Neural-network predictions for possibly hypothetical materials (not simulated directly):

ML-r2SCAN+rVV10 with HSE06 band edges run on V₂O₅ (001) (shcherbinaite structure)–Au (111) interface finished: Schottky barrier to the conduction band = 0.55 eV
ML-DFT-r2SCAN run on Nb₅Ru₄Si [P2/m] finished: formation energy per atom = -0.34 eV/atom
ML-r2SCAN+rVV10 run on Mg (0001)/α-In₂Se₃ monolayer (tetrahedral In down) contact finished: unrelaxed W_sep = 1.00 J m⁻²
ML-r2SCAN+rVV10 run on Ge₃SiTe₅ [P2₁/c] (remark: without LO-TO splitting) finished: maximum zone-center phonon frequency (no LO-TO splitting) = 366 cm⁻¹